Estimates, from a fitted model

# ML-estimated band gap [eV]; ML-estimated melting point T_m [K]
MnNiN2 (manganese nickel nitride) | 0.53 1416
FeRu3PbO8 (iron ruthenium lead oxide) | 0.58 1427
AgAs0.75Sb0.25S2 | 1.90 742
Ga0.98Hg0.01Sb0.99Te0.02 | 0.67 935
Ba4Ga2ReAg3O12 | 1.96 1455
SmCrTeO6 | 2.83 2058
CsSb3(WO6)2 | 3.23 1227
NiCNO | 2.71 1064